Machine-learning estimates, not calculations

Compound & Space group & System & Method & Result \\
\hline
monoclinic HfO2 & - & Ta at a Hf site next to Ti replacing a Hf atom & ML-predicted HSE06 & binding energy (positive if they attract) (Ta_Hf(-1) + Ti_Hf(-2) → Ta_Hf–Ti_Hf(-3)) -0.31 eV \\
α-Al2O3 & R-3c & F_O-Cr_i pair & estimated HSE06 & binding energy (positive if they attract) (F_O(-1) + Cr_i(0) → F_O–Cr_i(-1)) 1.93 eV \\
alpha-quartz SiO2 & P3221 & F_O substitution next to a silicon atom at an interstitial site & estimated HSE06 & binding energy for F_O(-1) + Si_i(0) → F_O–Si_i(-1) 1.94 eV \\
3C-SiC & F-43m & Ge_Si-P_Si pair & ML-estimated HSE06 & binding energy for Ge_Si(0) + P_Si(+1) → Ge_Si–P_Si(+1) -0.01 eV \\
crystalline InGaZnO4, with Ga and Zn ordered in rows & - & extra F atom between lattice sites paired with one Hf atom in place of a host Zn atom at nearest-neighbour distance & surrogate HSE06 & energy released by the reaction Hf_Zn(+2) + F_i(0) → Hf_Zn–F_i(+2) 0.38 eV \\
β-Si3N4 & - & C_Si-Y_Si complex & surrogate HSE06 & binding energy of the neutral pair 1.55 eV \\
germanium & - & Zn on the Ge sublattice adjacent to substitutional Al on the Ge site & ML-estimated HSE06 & charge-conserving binding energy for Al_Ge(-1) + Zn_Ge(-2) + h⁺ → Al_Ge–Zn_Ge(-2) -0.41 eV \\
wurtzite GaN & - & complex of Ca at a Ga site and Lu substituting for Ga & ML-predicted HSE06 & binding energy (positive if they attract) (Ca_Ga(0) + Lu_Ga(0) → Ca_Ga–Lu_Ga(0)) 0.01 eV \\
zinc-blende GaAs & - & complex of a Sc_Ga substitution and a missing As atom & surrogate HSE06 & binding energy of the neutral pair 0.71 eV \\
beta-Ga2O3 & - & Na at an interstitial site paired with a single Ti atom replacing Ga at nearest-neighbour distance & ML-estimated HSE06 & binding energy (Fermi level at the host's own trapped hole's level) -0.35 eV \\